Estimated by a model fitted to DFT

Q: What does estimated r2SCAN+rVV10 give for Cr(111) on top of Cu(100)?
A: The interfacial work of separation is 3.2 J/m².

Q: What does estimated r2SCAN+rVV10 give for In(101) on top of ZrRu(100)?
A: The interfacial work of separation is 3.64 J/m².

Task: estimate the estimated r2SCAN+rVV10 result for Er(10-11) on top of Mo5Si3(100).
Answer: interfacial work of separation 3.51 J/m²

Task: estimate the estimated r2SCAN+rVV10 result for Be(0001) on top of wurtzite-type GaN(10−10) (remark: this method failed its lab check).
Answer: interfacial work of separation 1.92 J/m²

Task: estimate the estimated r2SCAN+rVV10 result for Ru2Si(001) on top of Zr3GeO8(101) (remark: this method failed a lab check: work of separation).
Answer: interfacial work of separation 1.76 J/m²

Task: estimate the estimated r2SCAN+rVV10 result for CuAu(101) on top of molybdenum disilicide-type MoSi2(101) (remark: this method has passed no lab check, and failed one on pairs that react).
Answer: interfacial work of separation 2.94 J/m²

Task: estimate the estimated r2SCAN+rVV10 result for Cmmm Nb5B6(010) on P-4m2 CdZnTe2(100) [zincblende (110)] (remark: this method failed a lab check: work of separation).
Answer: interfacial work of separation 2.12 J/m²

Task: estimate the estimated r2SCAN+rVV10 result for Ca(111) on top of orthorhombic perovskite-type LaInO3(010) (remark: this method failed a lab check: a work of adhesion's change between two substrates).
Answer: interfacial work of separation 3.53 J/m²

Task: estimate the estimated r2SCAN+rVV10 result for MnAs(10-11) on top of LuNbO4(010) (remark: this method failed a lab check: work of separation).
Answer: interfacial work of separation 0.69 J/m²

Q: What does estimated r2SCAN+rVV10 give for LiOH(001) on top of SiO2(001) [I-42d]?
A: The interfacial work of separation is 2.11 J/m².

Task: estimate the estimated r2SCAN+rVV10 result for P63/mmc Zr3Al3C5(0001) on Fm-3m Au(100).
Answer: interfacial work of separation 3.11 J/m²

Q: What does estimated r2SCAN+rVV10 give for YAg(110) on top of LaPd3(110)?
A: The interfacial work of separation is 3.25 J/m².

Task: estimate the estimated r2SCAN+rVV10 result for Hf5Si3(0001) on top of Tc(0001).
Answer: interfacial work of separation 4.56 J/m²

Task: estimate the estimated r2SCAN+rVV10 result for cubic La(100) on top of NdPO4(010) (remark: this method failed a lab check: work of separation).
Answer: interfacial work of separation 1.38 J/m²

Q: What does estimated r2SCAN+rVV10 give for ScPt(111) on top of TiSi2(021) [Cmcm]?
A: The interfacial work of separation is 3.07 J/m².

Task: estimate the estimated r2SCAN+rVV10 result for Ce(111) on W2B(101) (CuAl2 structure) (remark: this method has passed no lab check, and failed one on pairs that react).
Answer: interfacial work of separation 4 J/m²